Estimated by a model fitted to DFT

| compound | symmetry | system | theory | remark | result |
|---|---|---|---|---|---|
| theta-Al2O3 | C2/m | Ca on Al's site next to Nb on Al's site | ML-predicted HSE06 | shallow levels aren't counted | location of ε(+1/0) above the valence band edge 3.74 eV |
| 4H-SiC | - | fluorine at a silicon site paired with tin in place of one silicon atom | ML-predicted HSE06 | shallow levels aren't counted | location of ε(+1/0) above the valence band edge 1.86 eV |
| rhombohedral LaAlO3 | - | substitutional Cu on the La sublattice next to interstitial La | estimated HSE06 | shallow levels aren't counted | ε(+2/+1) above the valence band maximum 1.13 eV |
| cubic BN | - | interstitial Ni beside Nb substituting for B | ML-HSE06 | shallow levels aren't counted | ε(+3/+2) − E_V 1.17 eV |
| zircon-type hafnium(IV) silicate | - | tungsten dopant on a hafnium site complexed with a vanadium interstitial defect | ML-estimated HSE | shallow levels aren't counted | trap level Et − Ev (+4/+3) 1.94 eV |
| wurtzite GaN | - | Li_i defect and one O atom in place of a host N atom on neighbouring sites | surrogate HSE06 | shallow levels aren't counted | +2/0 level, VBM-referenced 3.09 eV |
| β-Ga2O3 | - | Se atom occupying an O site paired with Sr substituting for Ga | estimated HSE06 | shallow levels aren't counted | position of the +3/+1 level above the VBM 1.36 eV |
| zinc-blende SiGe | - | Cu interstitial beside C at a Si site, an ordered alloy | ML-estimated HSE06 | shallow levels aren't counted | 0/-1 thermodynamic level (from VBM) 0.88 eV |
| Hf0.5Zr0.5O2 in hafnia's polar orthorhombic form, with Hf and Zr in alternate (001) planes | - | substitutional F on the O site directly beside K occupying one Hf site | ML-estimated HSE06 | shallow levels aren't counted | location of ε(+1/0) above the valence band edge 0.92 eV |
| silicon | - | Cl on Si's site next to interstitial Li | estimated HSE06 | shallow levels aren't counted | transition level above valence band (+1/0) 0.83 eV |
| rutile SnO2 | - | 1NN complex of the Na_Sn substitutional defect with Ta occupying one Sn site | ML-predicted HSE06 | shallow levels aren't counted | ε(-1/-2) above the valence band maximum 1.3 eV |
| c-BAs | - | F substituting for As immediately neighbouring interstitial Co | ML-predicted HSE06 | shallow levels aren't counted | location of ε(0/-1) above the valence band edge 1 eV |
| cubic In2O3 | - | Mo_In-Si_In pair | surrogate HSE06 | shallow levels aren't counted | ε(+4/+3) − E_V 1.52 eV |
| sinoite (Si2N2O) | - | Ag on Si's site next to I on N's site | surrogate HSE06 | shallow levels aren't counted | 0/-1 ionization level above the VBM 3.19 eV |
| rutile TiO2 | P42/mnm | nearest-neighbour pair of S substituting for O and the Nb_Ti substitutional defect | ML-predicted HSE06 | shallow levels aren't counted | thermodynamic +1/0 level above the valence band 3.09 eV |
| β-Si3N4 | - | single P atom replacing Si next to the Lu_Si substitutional defect | surrogate HSE06 | shallow levels aren't counted | +1/0 level, VBM-referenced 0.39 eV |